According to ML-DFT (r2SCAN), AuCoLaV₈ (R3̄) has a bulk modulus of 131 GPa.
According to ML-DFT (r2SCAN), GaHfZr₆ (Pm3̄) has a bulk modulus of 97 GPa.